Please note that all values here are machine-learned estimates of the indicated method's results, not actual calculations or measurements. Some random noise has been added.

Note that the estimated r2SCAN relaxed work of separation (cost per unit area of detaching the film, with the impurity on the more favourable face) for SrSnO3(001) (orthorhombic perovskite structure) coated with Pd(111), with 6.5e14 H atoms per square centimetre at the boundary (remark: not checked against measurements) is about 0.8 J/m2.
[estimated r2SCAN+rVV10] The relaxed interfacial work of separation for Fe2P-type Pd2Si(10-11) covered first with O at a coverage of 0.58 ML and then with W(110) (remark: this method has passed no lab check, and failed one on pairs that react) is 1.58 J/m2.
The table lists the estimated r2SCAN work of separation for Ru(0001) on YVO4(110) (zircon structure) with 13.8 atoms/nm² of S where the two meet (remark: not checked against measurements) as 0.01 J/m2.
With the estimated r2SCAN functional, the interfacial work of separation for SiO2(001) (α-cristobalite structure) covered first with Mg at a dose of 1.0e15 cm^-2 and then with Pt(111) (remark: not checked against measurements) works out to 2.0 J/m2.
According to estimated r2SCAN, the relaxed work of separation for the Co(0001)/PtCoO2(01-12) (delafossite structure) boundary decorated with 4.3 S atoms per square nanometre (remark: not checked against measurements) equals 1.0 J/m2.
For sinoite-type Si2N2O(010) covered first with a sheet density of 1.2e15 N atoms per cm² and then with Cr(110) (remark: not checked against measurements), we find the estimated r2SCAN relaxed separation energy per unit area to be 1.0 J/m2.
Entry for the Pd(001)/tugarinovite-type MoO2(100) boundary decorated with a sheet density of 8.5e14 N atoms per cm² (remark: not checked against measurements): estimated r2SCAN relaxed interfacial work of separation = about 0.2 J/m2.
This section concerns a layer of Ir(001) on a substrate of Ga2O3(11-20) (corundum structure) with B at an areal density of 11.7 nm^-2 sandwiched between them (remark: this method failed a lab check: a work of adhesion's change between two substrates), whose work of adhesion (energy per area to part the interface into relaxed surfaces, leaving the impurity where the energy is lower) in estimated r2SCAN+rVV10 is 2.8 J/m2.
The estimated r2SCAN+rVV10 number for the work of adhesion (energy per area to part the interface into relaxed surfaces, leaving the impurity where the energy is lower) of an overlayer of Co(0001) on Ti-ended Ti5Si3(0001) (Mn5Si3 structure) with 10.5 atoms of B per square nanometre at the buried interface (remark: this method has passed no lab check, and failed one on pairs that react) is about 3.88 J/m².
Q: What is the estimated r2SCAN+rVV10 work of separation after relaxation for an overlayer of Ca(111) on aluminium diboride-type ScB2(10-11) with 12.7 atoms of P per square nanometre at the buried interface (remark: this method has passed no lab check, and failed one on pairs that react)? A: about 1.70 J/m2.
What does estimated r2SCAN give for the film-substrate work of separation (including relaxation, with the impurity remaining on the surface where it is more stable) of a film of In(101) on Ta-ended Ta2N(0001) (ε-Fe2N structure) with H at 1/3 monolayer coverage at the interface (remark: not checked against measurements)? 2.2 J/m2.
